Surrogate-model predictions

α-Al2O3 in R-3c, N on O's site next to Sn on Al's site; ML-estimated HSE06 hybrid DFT; binding energy for (N<sub>O</sub>–Sn<sub>Al</sub>)<sup>••••</sup> formed from N<sub>O</sub><sup>•••</sup> + Sn<sub>Al</sub><sup>•</sup> (> 0 is attractive): -1.12 eV
HfO2 in Pca21, Fe on Hf's site next to Lu on Hf's site; ML-HSE06 hybrid DFT; binding energy for Fermi level at the conduction band minimum (> 0 is attractive): -0.25 eV
beta-gallia, H–Cr defect pair (H<sub>i</sub>–Cr<sub>i</sub>); ML-estimated HSE06 hybrid DFT; binding energy for (Cr<sub>i</sub>–H<sub>i</sub>)<sup>•</sup> formed from Cr<sub>i</sub><sup>×</sup> + H<sub>i</sub><sup>•</sup> (> 0 is attractive): 0.41 eV
BN in F-43m, Zr on B's site next to interstitial Fe; ML-HSE06 hybrid DFT (remark: shallow levels aren't counted); (2+/+) level relative to the valence band maximum: 2.8 eV